# Output of a DFT surrogate for materials that may not exist (not simulated directly)

With ML-r2SCAN+rVV10, we obtain for a-La-Se-In (42 at.% Se and 6 at.% In, balance La) (remark: a learned potential made the glass) a Young's modulus of 48.1 GPa.
With ML-r2SCAN meta-GGA, we obtain for amorphous Ni62Co35Ti3 (remark: a learned potential made the glass; the modulus is about 15% above a fully relaxed glass's) a Young's modulus of 141 GPa.
With ML-r2SCAN+rVV10, we obtain for amorphous aluminum hafnium boron silicon oxide (Hf/(Al+Hf+B+Si) = 0.37, B/(Al+Hf+B+Si) = 0.17, Si/(Al+Hf+B+Si) = 0.07) (remark: a learned potential made the glass) a Young's modulus of 127 GPa.
Calculations on amorphous tantalum barium oxide (Ba/(Ta+Ba) = 0.31) with ML-r2SCAN+rVV10 (remark: a learned potential made the glass) yield a Young's modulus of 65 GPa.
Calculations on a-Se-Sb-P-S (25 at.% Sb, 14 at.% P and 7 at.% S, balance Se) with ML-r2SCAN+rVV10 (remark: a learned potential made the glass) yield a Young's modulus of 18.5 GPa.
Calculations on a-Si-O (8 at.% O, balance Si, mass density 2.195 g cm⁻³) with ML-r2SCAN+rVV10 (remark: a learned potential made the glass) yield a Young's modulus of 105 GPa.
Calculations on a-Te-Si-Ge-Se (24 at.% Si, 16 at.% Ge and 11 at.% Se, balance Te) with ML-r2SCAN+rVV10 (remark: a learned potential made the glass) yield a Young's modulus of 19.7 GPa.
With ML-r2SCAN+rVV10, we obtain for amorphous zinc silicon oxide (Zn0.84Si0.16O1.16) (remark: a learned potential made the glass) a Young's modulus of 85 GPa.
With ML-r2SCAN+rVV10, we obtain for amorphous silicon hafnium aluminum oxide (Hf/(Si+Hf+Al) = 0.37, Al/(Si+Hf+Al) = 0.23) (remark: a learned potential made the glass) a Young's modulus of 101 GPa.
With ML-r2SCAN+rVV10, we obtain for amorphous In64Si25Nb11 oxide (remark: a learned potential made the glass) a Young's modulus of 93 GPa.
With ML-r2SCAN+rVV10, we obtain for a-IGZO (In:Zn:Ga = 66:29:5) (remark: a learned potential made the glass) a Young's modulus of 105 GPa.
With ML-r2SCAN+rVV10, we obtain for amorphous Si39Ti35Al26 oxide (remark: a learned potential made the glass) a Young's modulus of 87 GPa.
Calculations on amorphous silicon phosphorus tantalum oxide (Si0.85P0.1Ta0.05O2.075) with ML-r2SCAN+rVV10 (remark: a learned potential made the glass) yield a Young's modulus of 64 GPa.
Calculations on amorphous La54Zn27Zr19 oxide with ML-r2SCAN+rVV10 (remark: a learned potential made the glass) yield a Young's modulus of 89 GPa.
Calculations on amorphous Ti69Al31 oxide with ML-r2SCAN+rVV10 (remark: a learned potential made the glass) yield a Young's modulus of 136 GPa.
With ML-r2SCAN+rVV10, we obtain for a-C-H-Sn (28 at.% H and 6 at.% Sn, balance C, mass density 2.470 g cm⁻³) (remark: a learned potential made the glass) a Young's modulus of 273 GPa.